Values estimated by a neural network for real and hypothetical materials (not first-principles results):

With ML-HSE06, we obtain for La2ZrO5 (Pnma) an electronic contribution to the dielectric constant of 4.07. Calculations on the Ba-Pt-In compound Ba2Pt3In4 (P-62m) with ML-r2SCAN yield a K0 of 71 GPa. Calculations on Sr3AsPb2O5 (P3m1) with ML-r2SCAN+rVV10 yield an estimated band gap of 0.00 eV. Calculations on melt-quenched amorphous Sn13Sb43Se44 with ML-r2SCAN with HSE06's shift (remark: a learned potential made the glass; this method failed a lab check) yield an estimated optical gap E_opt from Tauc extrapolation of 0.57 eV. Calculations on As solute in Al at 650 K with ML-r2SCAN yield a ΔG_seg (bulk → GB) of -0.48 eV. Calculations on Mg12Zn3In4Se25 (R-3m) (temperature: 300) with ML-r2SCAN+rVV10 yield an isotope-pure κph at room temperature, averaged over directions (BTE, r2SCAN) of 1.82 W/m·K. Calculations on Bi4Se3 (bismuth selenide) (R-3m) with ML-r2SCAN+rVV10 yield a K0 of 37.9 GPa. With ML-r2SCAN+U, we obtain for the point defect V(Ir)[0] in Sr2NiIrS6 (strontium nickel iridium sulfide) (P21/c) (Ir-rich) an E_f of 2.96 eV.